These calculated values have been blurred a little, so none is exact

Ge (germanium), S_Ge–P_Ge pair; approximate HSE06; binding energy (positive means attraction) for P_Ge⁺ + S_Ge⁰ ⇌ (P_Ge-S_Ge)⁺ 1.49 eV
cubic diindium trioxide, V_O–Hf_In pair; approximate HSE06; binding energy (positive means attraction) for EF at midgap -1.19 eV
GaAs (gallium monoarsenide), Si_Ga–N_As pair; approximate HSE06; binding energy (positive means attraction) for EF at midgap -0.29 eV
zinc-blende carborundum, V_Si–O_C pair; approximate HSE06 (remark: v_Si can rearrange into a lower defect); binding energy (positive means attraction) for neutral pair from neutral constituents 5.31 eV
ZnTe (zinc telluride), V_Zn–V_Zn pair; approximate HSE06 (remark: the host may rearrange around v_Zn–v_Zn(0); v_Zn–v_Zn can rearrange into a lower defect); transition level ε(0/2-) measured down from the CBM 1.9 eV
β-trisilicon tetranitride, P_Si–Ge_Si pair; approximate HSE06; transition level ε(+/-) measured from the VBM 3.66 eV
AlN (aluminium nitride), Hᵢ–Sc_Al pair; approximate HSE06; transition level ε(+/-) measured from the VBM 3.6 eV
m-hafnium(IV) oxide, Si_Hf–N_O pair; approximate HSE06 (remark: some electrons of N_O–Si_Hf(-3) may be the host's own; some electrons of Si_Hf(-2) may be the host's own); binding energy (positive means attraction) for N_O⁻ + Si_Hf²⁻ ⇌ (N_O-Si_Hf)³⁻ -0.49 eV
rutile tin(IV) oxide (space group No. 136), Ta_Sn–Ga_Sn pair; approximate HSE06; binding energy (positive means attraction) for Ga_Sn⁻ + Ta_Sn⁺ ⇌ (Ga_Sn-Ta_Sn)⁰ 0.47 eV
β-gallium sesquioxide, Zn_Ga–Mg_Ga pair; approximate HSE06; binding energy (positive means attraction) for Mg_Ga⁰ + Zn_Ga⁰ ⇌ (Mg_Ga-Zn_Ga)⁰ 0.87 eV
BAs (space group F-43m), Cr migration by the interstitial mechanism, zinc-blende, charge +1, unpaired electrons: 5; approximate r2SCAN; 3D migration barrier 1.32 eV
α-aluminum(III) oxide, Si_Al–La_Al pair; approximate HSE06; binding energy (positive means attraction) for La_Al²⁺ + Si_Al⁺ ⇌ (La_Al-Si_Al)³⁺ -0.09 eV